Surrogate-model predictions

β-Ga2O3, Be_Ga-Re_Ga pair
functional: ML-predicted HSE06
remark: shallow levels aren't counted
ε(+3/+2) referenced to the valence band edge: 0.91 eV

bixbyite In2O3 in Ia-3, complex of Ta at an In site and a N interstitial
functional: ML-estimated HSE06
remark: shallow levels aren't counted
energy of the +4/+3 transition above the valence band top: 0.45 eV

4H-SiC in P63mc, iron atom at an interstitial site beside substitutional arsenic on the carbon sublattice
functional: ML-HSE06
remark: shallow levels aren't counted
ε(+3/+2) referenced to the valence band edge: 0 eV

orthorhombic Si2N2O, B substituting for Si paired with a single Cd atom replacing Si at nearest-neighbour distance
functional: surrogate HSE06
remark: shallow levels aren't counted
energy of the 0/-1 transition above the valence band top: 1.2 eV

h-BN in P63/mmc, Li occupying one B site adjacent to Li substituting for B
functional: ML-predicted HSE06
remark: shallow levels aren't counted
ε(0/-1) above the valence band maximum: 2.39 eV

CaF2 in Fm-3m, first-neighbour pair formed by the Mg-on-Ca substitution and substitutional B on the Ca site
functional: estimated HSE06
remark: shallow levels aren't counted
transition level for 0/-1 relative to the VBM: 7.56 eV

HfZrO4 in Pc, C at an interstitial site paired with the Ge-on-Zr substitution at nearest-neighbour distance, an ordered alloy
functional: estimated HSE06
remark: shallow levels aren't counted
E(+4/+2) − E_VBM: 2.83 eV

zinc-blende AlAs, 1NN complex of one Hf atom in place of a host Al atom with a single Ti atom replacing Al
functional: surrogate HSE06
remark: shallow levels aren't counted
transition level above valence band (+2/+1): 0.65 eV

corundum (Al2O3), Ta_Al substitution paired with Ta substituting for Al
functional: ML-predicted HSE06
remark: shallow levels aren't counted
-3/-4 ionization level above the VBM: 8.02 eV

rutile GeO2, Cl in place of one O atom paired with a Cu interstitial
functional: ML-predicted HSE06
remark: shallow levels aren't counted
ε(+3/+2) above the valence band maximum: 1.35 eV

SiGe, ordered as zinc blende (the real alloy is random), La at a site normally held by Ge paired with B at a site normally held by Ge at nearest-neighbour distance
functional: estimated HSE06
remark: shallow levels aren't counted
ε(0/-1) referenced to the valence band edge: 0.61 eV

germanium, Pt substituting for Ge immediately neighbouring Sn substituting for Ge
functional: ML-HSE06
remark: shallow levels aren't counted
+1/0 level relative to the VBM: 0.03 eV